# Predictions of a model fitted to DFT

[ML-r2SCAN] phase II CsNO₃: cohesive energy = 3.9 eV/atom
[ML-r²SCAN+rVV10] Ca₂H₂₀C₃₆N₅F₁₇ (space group P3̄m1): cohesive energy = 5.4 eV/atom
[ML-r2SCAN] Bi₂Te (space group P4/nmm): cohesive energy = 2.4 eV/atom
[ML-r2SCAN] RbInSO₅ (space group C2/c): cohesive energy = 4.3 eV/atom